crystal  space group  theory  remark  result
VPt2 on 6H-SiC(000-1)  -  ML-r2SCAN with HSE06 band edges  this method failed a lab check  electron Schottky barrier 0.89 eV
AgSnO(NbO4)  C2/c  ML-r2SCAN meta-GGA  -  predicted band gap 1.98 eV